Within ML-r2SCAN meta-GGA, cubic V2TiN [Fm-3m] is found to have a K_0 of 211 GPa. Within ML-r2SCAN+D4, the (1 1 -2) surface of monoclinic NaBiCl4 [P21/c] is found to have an IP of 7.51 eV. triclinic Tl2PtSb4Se8 [P-1] (temperature: 300) was studied in ML-r2SCAN+rVV10, where its κ_L (avg., isotopically pure, 300 K, r2SCAN-BTE) equals 0.44 W/m-K. Within ML-r2SCAN meta-GGA, tetragonal Pd6GaSb [P4/mmm] is found to have a predicted electronic band gap of 0.00 eV. Within ML-r2SCAN+rVV10, a-(PbO)0.718(Ta2O5)0.282 (remark: a learned potential made the glass) is found to have a volumetric mass density of 8.18 g cm⁻³. trigonal Hf6InNi9BiP3 [P3m1] was studied in ML-r2SCAN meta-GGA, where its heat of formation equals -0.74 eV/atom. The (10-10) surface of Ti5Si3N [P63/mcm] was studied in ML-r2SCAN meta-GGA, where its E_surf equals 2.25 J/m². NbSbO4 [Pnna] was studied in ML-r2SCAN meta-GGA, where its static ε_r equals 53.7. a film of Ba2SnO4(001) (I4/mmm) on CaMg2Bi2(01-11) (P-3m1), fit 2 was studied in ML-r2SCAN+rVV10 with HSE06 band edges, where its barrier height for holes going from Ba2SnO4 to CaMg2Bi2 equals -3.86 eV. a film of BeO(10-10) (P63mc) on SrSb2O6(11-20) (P-31m) was studied in ML-r2SCAN+rVV10 with HSE06 band edges, where its barrier height for holes going from BeO to SrSb2O6 equals 0.40 eV. Within ML-r2SCAN+rVV10 with HSE06 band edges, SiSe2(010) (Ibam) covered by YMg(100) (Pm-3m) (remark: this method failed a lab check) is found to have an E_c − E_F at the interface of 1.14 eV. Within ML-r2SCAN+rVV10, a-(HfO2)0.81(TiO2)0.19 (remark: a learned potential made the glass) is found to have a formation energy of -3.66 eV/atom.